Estimates, from a fitted model

# ML-estimated phonon thermal conductivity [W/(m K)]; ML-estimated incompressibility [gigapascals]; ML-estimated formation energy [eV/atom]; ML-estimated volume per atom [Å³]; ML-estimated characteristic Debye temperature [kelvin]
Nb0.81Co0.75Rh0.25Sb (niobium cobalt rhodium antimonide): 3.68 142 -0.41 18.2 348
MgZn2Sb2: 1.54 48.4 -0.27 24 229
YCoO2: 8.7 131 -2.64 13.1 396
SnSbTe3: 0.57 34.8 -0.19 32 165
SnSeO: 5.3 55 -1.07 19.6 249
Ca2Zn0.75Cd0.25Sb2 (calcium zinc cadmium antimonide): 1.06 43.3 -0.84 28 250
Pt0.99Ir0.01As2 (platinum iridium arsenide): 18.9 214 -0.61 17.7 371
LaBe2Sb2 (lanthanum beryllium antimonide): 7.6 70 -0.54 22 295
Hg0.94Al0.06S (mercury aluminum sulfide): 0.438 47.8 -0.31 24 146
Mn3Si2Sb4: 3.28 46.1 -0.14 23 245
Sb2TeI: 0.76 31.8 -0.16 35 150
NbNiTe: 4.31 100 -0.36 18.4 245
HfAsSe: 5.9 111 -1.16 19.8 311
Cd2Nd3As6: 1.92 72 -0.97 24 258
Eu3Zn6In2P8 (europium zinc indium phosphide): 2.37 63 -0.74 21 297
Si2Ni3S2: 4.64 109 -0.51 13.8 391
SrYb2Te4 (strontium ytterbium telluride): 1.41 41.8 -1.62 33 165
RuGe0.3Sb2Te0.7: 1.67 88 -0.29 23 256